Surrogate-model predictions

Crystal, Functional, Remark, Ideal work of separation (W_sep) [J/m²]
Cs(110)/TeO₃(011̄2) junction, ML-r2SCAN+rVV10, this method failed a lab check: work of separation, 2.5
Pm-3m NdZn(100) on Fm-3m PbSe(111), ML-r2SCAN+rVV10, this method failed a lab check: work of separation, 1.9
Nb₅B₆(010)/MgB₄(101) junction, ML-r2SCAN+rVV10, this method failed a lab check: work of separation, 3.3
CuAu₃(111)/NbRu(101) junction, ML-r2SCAN+rVV10, -, 3.5